Output of a DFT surrogate for real and hypothetical materials.

Crystal & Space group & Case & Functional & Remark & (0/-1) level relative to the valence band maximum [eV] \\
\hline
defect chalcopyrite Al$_2$HgS$_4$ & - & $\mathrm{Al_{i}}$ & ML-r2SCAN with HSE06 band edges & further charges may be stable & 2.90 \\
Al$_{10}$MgCa$_4$C$_{10}$ & C2/m & $\mathrm{Li_{Ca}}$ & ML-HSE & further charges may be stable & 0.02 \\
Al15C8BiS8 & C2 & Co on Al's site & ML-HSE & further charges may be stable & 0.56 \\
MgCdHgAs8Se & P-1 & As on Cd's site & ML-r2SCAN with HSE06 band edges & further charges may be stable & 0.91 \\